{"formula": "tetragonal CdSiP₂ (cadmium silicon phosphide)", "sg": "I4̄2d", "case": "Si-on-P antisite defect", "xc": "ML-r2SCAN with HSE06 band edges", "remark": "further charges may be stable", "transition level ε(1+/0) measured from the VBM [eV]": 0.25}
{"formula": "monoclinic HfS₃ (hafnium trisulfide)", "sg": "P2₁/m", "case": "I replacing S", "xc": "ML-DD-RSH-CAM", "remark": "further charges may be stable", "transition level ε(1+/0) measured from the VBM [eV]": 2.07}